Surrogate-model predictions

cubic ZrW2(111)/cubic PdCu3(111) interface; surrogate r2SCAN+rVV10; work of separation: 4.42 J/m²
TiSi2(021) (Cmcm)/cubic LaRu2(110) interface; surrogate r2SCAN+rVV10; work of separation: 4.13 J/m²
tetragonal CaHBr(001)/rhombohedral CuCrO2(1-102) interface; surrogate r2SCAN+rVV10; work of separation: 0.33 J/m²
trigonal SiO2(10-10)/trigonal CaMg2Bi2(0001) interface; surrogate r2SCAN+rVV10; work of separation: 1.8 J/m²
orthorhombic YGe3(010)/tetragonal SnO2(100) interface; surrogate r2SCAN+rVV10 (remark: this method failed a lab check: work of separation); work of separation: 2.85 J/m²
tetragonal CuGaSe2(110)/orthorhombic SrHfO3(010) interface; surrogate r2SCAN+rVV10; work of separation: 0.78 J/m²
hexagonal NdGa2(0001)/orthorhombic PtGe2(110) interface; surrogate r2SCAN+rVV10; work of separation: 2.59 J/m²
monoclinic Sr2Ru3O10(100)/orthorhombic AgCd2GaS4(110) interface; surrogate r2SCAN+rVV10 (remark: this method failed a lab check: work of separation); work of separation: 0.45 J/m²
P21/c Ca3WO6(001) on Pnma CaZrO3(001); surrogate r2SCAN+rVV10; work of separation: 1.59 J/m²
cubic BeTe(110)/cubic Rb2PbCl6(110) interface; surrogate r2SCAN+rVV10; work of separation: 0.71 J/m²
hexagonal TiSe(10-10)/cubic Co2MnGa(110) interface; surrogate r2SCAN+rVV10; work of separation: 2.07 J/m²
tetragonal Hf5Te4(110)/cubic Fe(110) interface; surrogate r2SCAN+rVV10; work of separation: 2.17 J/m²